# Properties predicted by machine learning for real and hypothetical materials (not simulated directly)

When cubic Ir7Sc4P6 (Im-3m, cubic) is calculated with ML-r2SCAN, the E_form is -1.07 eV per atom.